Formula	Space group	System	Theory	Remark	Result
ZrCu5/6H-SiC(000-1) interface	-	-	ML-r2SCAN with HSE06 band edges	this method failed a lab check	Schottky barrier height for electrons 1.5 eV
Be3La(CN2)2F5	Cm, #8	-	ML-r²SCAN	-	optical dielectric constant 2.9
K2CuP4O12	Cc, #9	T = 300 K	ML-r²SCAN	-	κ_lat without phonon-isotope scattering 0.8 W/(m K)
In0.125Al0.6875Ga0.1875N/GaN on GaN(10−10)	-	-	ML-HSE06 + spin-orbit coupling	this method failed a lab check	valence band step from GaN to In0.125Al0.6875Ga0.1875N -0.3 eV
GaSb with a Ti0.7Nb0.3O2.15 overlayer	-	-	ML-r2SCAN with hybrid band edges	a learned potential made the glass; this method failed a lab check	conduction band discontinuity (Ti0.7Nb0.3O2.15 relative to GaSb) 0.8 eV
Fe3Al5	P4/mmm, #123	-	ML-r²SCAN	-	plasma frequency ωp 2.9 eV
Ba2Ca2Mg4Sn3	P-62m, #189	-	ML-r²SCAN	-	predicted energy gap 0.0 eV
AgAl3Sb2Se2	P-4m2, #115	-	ML-HSE06 with spin-orbit coupling where it matters, averaged at 300 K, over all directions	-	average effective mass of holes with the HSE06 hybrid functional 0.6 m₀
La2Y12In12NiRu2	P4/mmm, #123	-	ML-r²SCAN	-	predicted energy gap 0.0 eV
In0.375Ga0.625As0.75P0.25/InxGa1−xP (x = 0.25) interface on a (001) GaAs substrate	-	-	ML-HSE06 + spin-orbit coupling	this method failed a lab check	conduction band step from In0.375Ga0.625As0.75P0.25 to In0.25Ga0.75P 0.4 eV
Zr2PrSi4	Immm, #71	-	ML-r2SCAN, quasi-harmonic to first order	-	average linear CTE at room temperature (r2SCAN) 9 10⁻⁶/K
Zr-terminated Zr2SnC(0001) (211 MAX type) with a TiN(001) overlayer	-	-	ML-r2SCAN+rVV10	this method failed a lab check	W_sep 2.8 J m-2
amorphous Zn51Al37Co12 oxide	-	-	ML-r2SCAN with HSE06's shift	a learned potential made the glass; this method failed a lab check	predicted Tauc-plot optical bandgap 3.5 eV
ScIr/CdS(000-1) interface	-	-	ML-r²SCAN	-	γ_int -0.3 J m-2
Sr2PdPt4Si3	P-4m2, #115	-	ML-HSE	-	predicted energy gap 0.0 eV
La4RhAg	F-43m, #216	-	ML-r²SCAN	-	bulk modulus B0 48 GPa
amorphous Sb29As27Te40Se4	-	-	ML-r2SCAN+rVV10	a learned potential made the glass	density (d) 5.7 g/cm3
Cs2SnSe3	Cmcm, #63	-	ML-r2SCAN+rVV10	-	E_f -1.1 eV atom⁻¹
Ag3Ge	Pmmn	-	ML-r²SCAN	-	electron-phonon resistivity at 300 K 12 μΩ cm
CsLi3Y2S6	Cm	-	ML-r2SCAN+rVV10	-	shear elastic modulus 21 GPa
YF3(101) (Pnma)/Sb2Se3(100) (Pnma) interface	-	-	ML-r2SCAN+rVV10 with HSE06 band edges	-	valence band step from Sb2Se3 to YF3 -5.2 eV
amorphous Ge15As4S81	-	-	ML-r2SCAN+D3	a learned potential made the glass	predicted bandgap without tail states 2.4 eV
HoTi3Sn	P3m1, #156	-	ML-r²SCAN	-	bulk modulus B0 87 GPa
K2SiF6(110) (Fm-3m) contacted by Mg(0001) (P63/mmc)	-	-	ML-r2SCAN+rVV10 with HSE06 band edges	this method failed a lab check	Schottky barrier height for electrons 2.7 eV
MoRuB	F-43m, #216	-	ML-r2SCAN+rVV10	-	predicted energy gap 0.0 eV
CuFeO2(1 0 0) slab	P-1, #2	-	ML-r²SCAN	-	ionisation energy 4.9 eV
Sm2Ti3O9(11-21) slab	P-3c1, #165	from the bulk band edges	ML-HSE	4f levels left out	ionisation energy 7.5 eV
Ta3SeO3	P63/m, #176	-	ML-r2SCAN+rVV10, quasi-harmonic to first order	-	average linear CTE at room temperature (r2SCAN) 6 10⁻⁶/K
AlGa3N4	Cm, #8	N vacancy defect	ML-DD-RSH-CAM	further charges may be stable	(0/+) defect level above the top of the valence band 3.8 eV
HfGa(0 0 1) slab	P4/nmm, #129	-	ML-r²SCAN	-	WF 4.2 eV
amorphous 56SiO2–44HfO2 (mol%)	-	-	ML-r2SCAN+rVV10	a learned potential made the glass	formation energy -3.2 eV atom⁻¹
Fdd2 TiP2S6(100) on Cmce Bi2TeO6(010)	-	-	ML-r2SCAN+rVV10	this method failed a lab check	W_sep 0.6 J m-2